Rough figures, taken from calculations and perturbed at random

zircon-type hafnium orthosilicate, diffusion of interstitial Cu, doubly positive, unpaired electrons: 1 by approximate r2SCAN -> migration energy barrier along the [0 0 1] direction 0.65 eV
gallium(III) nitride, defect pair of a vacant N site and Ga-site Sc by approximate HSE06 -> charge-state transition level (3+/2+) referenced to the VBM 0.29 eV
zinc(II) oxide, defect pair of Zn-site Si and O-site N by approximate HSE06 -> Eb (positive means attraction) for neutral pair from neutral constituents 3.05 eV
magnesia, defect pair of a vacant Mg site and O-site F by approximate HSE06 -> Eb (positive means attraction) for Fermi level in the middle of the gap 1.28 eV